Values estimated by a neural network (not calculations)

Formula & Space group & Method & Predicted E$_{gap}$ [eV] \\
\hline
N$_2$Ti$_2$V & #71 & ML-HSE06 & 0.00 \\